A fitted model's guesses (not simulated directly):

| Compound | Space group | Functional | Result |
|---|---|---|---|
| K7TaAs4 | Pmn21 | ML-HSE | estimated band gap with SOC 1.79 eV |
| In0.25Al0.75As/In0.875Ga0.125P0.75Sb0.25 on GaAs(110) | - | ML-HSE06 + SOC | estimated bandgap of the first layer 1.65 eV |
| Y2ZnCrC2N2 | P63/mmc | ML-GGA-PBEsol | site magnetic moment (max.) 1.01 μB |
| monoclinic Te2IrPdPtBr9 | No. 12 | ML-HSE | estimated smallest valence-to-conduction band separation at the same k-point 1.48 eV |